Estimates for ideal, clean interfaces

Compound, Functional, Remark, Work of separation [J/m²]
hexagonal La(0001)/cubic LuPd(100) interface, ML-estimated r2SCAN+rVV10, -, 2.63
hexagonal LaZn5(10-10)/cubic TiC(100) interface, ML-estimated r2SCAN+rVV10, -, 2.27
I4/mcm Ir3Si(101) on I4/mcm TiSb2(112), ML-estimated r2SCAN+rVV10, -, 3.28
α-MoGe2(001)/monoclinic Cu2GeSe3(010) interface, ML-estimated r2SCAN+rVV10, this method failed a lab check: work of separation, 1.94
P4/mbm Hf3Ge2(110) on Pbcn V2C(110), ML-estimated r2SCAN+rVV10, -, 4.79
hexagonal Zr5Si3(10-10)/trigonal Co2AlSi2(01-11) interface, ML-estimated r2SCAN+rVV10, -, 3.4
α-CdP2(100)/monoclinic BiO2(100) interface, ML-estimated r2SCAN+rVV10, -, 1.81
fcc Pb(111)/orthorhombic Pd7Se4(110) interface, ML-estimated r2SCAN+rVV10, -, 1.86
hcp Os(10-10)/L12 VIr3(111) interface, ML-estimated r2SCAN+rVV10, -, 5.67
tetragonal Ga2AsP(001) [zincblende (100)]/cubic CaS(100) interface, ML-estimated r2SCAN+rVV10, -, 0.85
tetragonal MgSiAs2(110)/chalcopyrite MgGeP2(110) interface, ML-estimated r2SCAN+rVV10, -, 1.69
cubic LuRh2(100)/cubic SrMnO3(100) interface, ML-estimated r2SCAN+rVV10, this method failed a lab check: work of separation, 3.73
rock-salt PaAs(100)/fcc Pd(110) interface, ML-estimated r2SCAN+rVV10, -, 4.05
Al(111) in contact with Sr-terminated orthorhombic perovskite-structured SrSnO3(010), ML-estimated r2SCAN+rVV10, this method failed a lab check: a work of adhesion's change between two substrates, 1.28
Pnma Cr3C(010) on R-3m Bi3Se4(0001), ML-estimated r2SCAN+rVV10, -, 3.2
hexagonal Ru(0001)/AlB2-type ThNi2(10-11) interface, ML-estimated r2SCAN+rVV10, -, 4.01